Predictions of a model fitted to DFT for known or invented materials (not calculations).

Calculations on La8Sn3Ge12Pd2Pt11 (#115) with ML-r2SCAN yield a shear modulus of 38.1 GPa.
With ML-r2SCAN+rVV10, we obtain for KIBr4 (C2/c) a hole mass of 4.4 m_e.